These calculated values have been blurred a little, so none is exact.

Using approximate HSE06, we find that the energy at the substitutional site in the third Si atomic layer relative to the main interface site for the Si0.5Ge0.5/Si(001) heterojunction with C on an interfacial Ge or Si site (areal density 1.69 × 10¹⁴ cm⁻²) (remark: the alloy is an ordered stand-in) is 0.00 eV.
In the approximate r2SCAN description of Sb_Ge or Sb_Si at the Si0.5Ge0.5/Ge(001) heterointerface (areal density 1.55 × 10¹⁴ cm⁻²) (remark: the alloy is an ordered stand-in), the site energy when replacing silicon in the second atomic layer of Si0.5Ge0.5, with the main interface site taken as zero is about 0.02 eV.
Density functional theory with approximate r2SCAN puts the E(In site, bulk In0.5Al0.5P) − E(main interface site) for Fe substituting for Al, Ga or In at the In0.5Al0.5P/In0.5Ga0.5P(001) interface (areal density 1.55 × 10¹⁴ cm⁻²) at 0.14 eV.
The approximate HSE06 data give the E(Si site, interior of Si) − E(main interface site) for P in place of Ge or Si at the interface of Si0.5Ge0.5 on Si(111) (1.95×10¹⁴ per cm²) (remark: the alloy is an ordered stand-in) as about -0.03 eV.
Note on germanium occupying the silicon site at the interface of GaP grown on (001)-oriented silicon (areal density 1.69 × 10¹⁴ cm⁻²): E(Si site, interior of Si) − E(main interface site) with approximate r2SCAN is about 0.0 eV.
Approximate r2SCAN puts the E(As site, bulk GaAs) − E(main interface site) for substitutional Bi on the As or P site at the In0.5Ga0.5P/GaAs(001) heterointerface (areal density 1.56 × 10¹⁴ cm⁻²) at about 0.0 eV.
